Estimated by a model fitted to DFT

With ML-predicted r²SCAN+rVV10, we obtain for Cmcm Pd3Te2(021) on F-43m BAs(111)B (remark: this method failed a lab check: work of separation) a work of separation of 1.95 J/m².